| compound | symmetry | system | method | surface energy [J/m²] |
|---|---|---|---|---|
| BaBi3Ga3CeO12 | R3, no. 146 | (10-17) face | ML-r2SCAN+U | 0.9 |